* YScAl2Se6 (#160): ML-r2SCAN+rVV10 G-modulus 19 GPa
* scandium arsenide (ScAs) (#186), temperature: 300: ML-r2SCAN+rVV10 isotopically pure average lattice thermal conductivity at 300 K (r2SCAN, BTE) 19 W m⁻¹ K⁻¹
* BaF2 (P42/mnm), interstitial F: ML-DFT-HSE06 (remark: further charges may be stable) charge-state transition level (0/-1) referenced to the VBM 1.7 eV
* BaCuO2(O2) (#2): ML-DFT-r2SCAN ΔE_f -1.3 eV/atom
* K2NaFe2O4 (#2), (011) surface: ML-r2SCAN+U+rVV10 ionization potential 2.4 eV
* NaMg4W3Re4O27 (P21), (10-1) surface: ML-DFT-r2SCAN surface energy 0.5 J/m2
* Li3Cu (#62): ML-DFT-r2SCAN G-modulus 9 GPa
* K4UNp3S8 (P-3m1): ML-r2SCAN+rVV10 estimated VBM–CBM gap 0.1 eV
* β-Al1.5In0.25Ga0.25O3/β-Al1.25Ga0.75O3 on β-Ga2O3(−201): an ML model of a dielectric-dependent hybrid with spin–orbit coupling (remark: this method failed a lab check) VBM of the first layer relative to the second layer 0.1 eV
* Sr6Al7O16 (#220): ML-DFT-r2SCAN (remark: without LO-TO splitting) maximum zone-center phonon frequency (no LO-TO splitting) 911 cm⁻¹
* ScFeCr2O6 (#146), at 300 K: ML-r2SCAN+U lattice thermal conductivity without isotope scattering 17 W m⁻¹ K⁻¹
* bilayer MnPSe4: ML-r2SCAN+rVV10 (remark: this method failed a lab check) energy per unit area required to separate the layers 0.30 J/m2
* Zn3Be2O5 (I23): ML-DFT-HSE06 estimated VBM–CBM gap 3.9 eV
* SrAuSn4 (Cmcm): ML-DFT-r2SCAN plasma energy ħω_p 4.8 eV
* Be12SiB6 (#8): ML-DFT-r2SCAN G-modulus 162 GPa
* Ce3SnN (Pm-3m): ML-DFT-r2SCAN estimated VBM–CBM gap 0.0 eV
* bcc tantalum, titanium dissolved at low concentration: ML-DFT-r2SCAN solution energy E_sol (elemental solute reference) 0.3 eV
* crystalline Y3Be on amorphous HfO2 with 7 O/nm² between them: ML-DFT-r2SCAN (remark: a learned potential made the glass; this method failed a lab check) Φ_m,eff 3.3 eV
* ScGa7N8 (#8), N-site vacancy: ML-DD-RSH-CAM (remark: further charges may be stable) charge-state transition level (+1/0) referenced to the VBM 3.3 eV
* a-(SiO2)0.742(Al2O3)0.164(Y2O3)0.094: ML-DFT-HSE06 (remark: a learned potential made the glass) estimated gap with tail states 5.8 eV
* hexagonal Al5C3N(0001) grown on cubic BaZrO3(100), coincidence cell 2: ML-r2SCAN+rVV10 (remark: this method failed a lab check) work per unit area to separate the interface into two free surfaces 1.6 J/m2
* Co2PtAlO6 (I-4m2): ML-DFT-r2SCAN G-modulus 76 GPa
* Ti7Sn8SiO32 (#69), (001) surface: ML-DFT-r2SCAN surface energy 1.2 J/m2
* cubic RuAl(110)/tetragonal La2Pd2O5(110) interface: ML-r2SCAN+rVV10 with HSE06 band edges (remark: this method failed a lab check) electron Schottky barrier 0.9 eV